formula; space group; case; method; remark; (0/1+) thermodynamic transition level above the valence band edge [eV]
Mg2B2O5; P-1; C on O's site; ML-HSE; further charges may be stable; 2.18
chalcopyrite InGaAs2; -; Mn_Ga; ML-DD-RSH-CAM; further charges may be stable; 0.01